Estimated by a model fitted to DFT

Co2Si(101)/MnTe(0001) interface | ML-estimated r²SCAN+rVV10 (remark: this method failed a lab check: work of separation) | work of separation 2 J/m²
Pb(100)/InTaO4(110) interface | ML-estimated r²SCAN+rVV10 (remark: this method failed a lab check: work of separation) | work of separation 0.7 J/m²
Fm-3m Rh(100) on Fd-3m Si(110) | ML-estimated r²SCAN+rVV10 (remark: this method failed a lab check: work of separation) | work of separation 5.4 J/m²
I4/mmm Bi2O2Te(112) on Fd-3m Ge(110) | ML-estimated r²SCAN+rVV10 | work of separation 0.9 J/m²
SrPd5(11-21)/Bi(0001) interface | ML-estimated r²SCAN+rVV10 | work of separation 1.7 J/m²
C2/m TiO(20-1) on P42/mnm GeO2(100) | ML-estimated r²SCAN+rVV10 (remark: this method failed a lab check: work of separation) | work of separation 2.3 J/m²
ZrNi3(0001)/BeO(0001)A interface | ML-estimated r²SCAN+rVV10 (remark: this method failed a lab check: work of separation) | work of separation 1.9 J/m²
NbSe3(001)/Rb2PbCl6(100) interface | ML-estimated r²SCAN+rVV10 (remark: this method failed a lab check: work of separation) | work of separation 0.2 J/m²
Pm-3m NdCd(110) on P-3m1 Nd2O2Se(0001) | ML-estimated r²SCAN+rVV10 (remark: this method failed a lab check: work of separation) | work of separation 1.2 J/m²
TbMg(100)/PbBrF(001) interface | ML-estimated r²SCAN+rVV10 (remark: this method failed a lab check: work of separation) | work of separation 2 J/m²
ThN(111)/Ti2O(0001) interface | ML-estimated r²SCAN+rVV10 | work of separation 4.7 J/m²
P63/mcm Y5Ge3(10-10) on Pnma MoGe2(001) | ML-estimated r²SCAN+rVV10 | work of separation 2.7 J/m²
PdHg(101)/AgCu2PS4(010) interface | ML-estimated r²SCAN+rVV10 (remark: this method failed a lab check: work of separation) | work of separation 0.8 J/m²
Cr(100)/cubic TaN(100) interface | ML-estimated r²SCAN+rVV10 | work of separation 2 J/m²
I4/mmm WSi2(101) on I4/mmm VNi3(112) | ML-estimated r²SCAN+rVV10 | work of separation 4.8 J/m²
BaAgP(0001)/MgTe(10-10) interface | ML-estimated r²SCAN+rVV10 | work of separation 1 J/m²
V8N(100)/VN(100) interface | ML-estimated r²SCAN+rVV10 | work of separation 4.5 J/m²
Ni3S2(10-11)/Ir3Si4(100) interface | ML-estimated r²SCAN+rVV10 | work of separation 2.1 J/m²
Ti3B4(001)/TaC(100) interface | ML-estimated r²SCAN+rVV10 | work of separation 4.9 J/m²
Imma NiFe2O4(100) [spinel (110)] on Fd-3m Mg2GeO4(110) | ML-estimated r²SCAN+rVV10 | work of separation 4.6 J/m²
Ti3AlC2(0001)/LaGa2(0001) interface | ML-estimated r²SCAN+rVV10 | work of separation 3.6 J/m²
C-terminated tungsten carbide-type WC(0001) covered by Mg(0001) | ML-estimated r²SCAN+rVV10 (remark: this method has passed no lab check, and failed one on pairs that react) | work of separation 4.4 J/m²
Sn(100)/SiC(110) (F-43m) interface | ML-estimated r²SCAN+rVV10 (remark: this method failed a lab check: work of separation) | work of separation 1.8 J/m²
Al(111)/PdTe(0001) interface | ML-estimated r²SCAN+rVV10 | work of separation 2.6 J/m²
Ba3GeO(010)/NaCl(100) interface | ML-estimated r²SCAN+rVV10 | work of separation 0.4 J/m²
Mo(110)/NiAl(111) interface | ML-estimated r²SCAN+rVV10 | work of separation 4.3 J/m²
Ti3AlN(110)/VNi3(001) interface | ML-estimated r²SCAN+rVV10 | work of separation 4.5 J/m²
ScSb(100)/PdGa(110) interface | ML-estimated r²SCAN+rVV10 | work of separation 1.7 J/m²
CuS(0001)/CaF2(110) interface | ML-estimated r²SCAN+rVV10 (remark: this method failed a lab check: work of separation) | work of separation 0.5 J/m²
ScPt(111)/InSe(0001) (P-6m2) interface | ML-estimated r²SCAN+rVV10 (remark: this method failed a lab check: work of separation) | work of separation 0.9 J/m²
HfGe2(001)/PrHg(110) interface | ML-estimated r²SCAN+rVV10 | work of separation 1.9 J/m²
BaNbO3(110)/LaNi2(110) interface | ML-estimated r²SCAN+rVV10 | work of separation 1.8 J/m²